Machine-learning estimates, not calculations

* h-BN (P63/mmc), Ga-on-B substitution and Cl occupying one N site on neighbouring sites: ML-estimated HSE06 (remark: shallow levels aren't counted) E(+1/0) − E_VBM 3.48 eV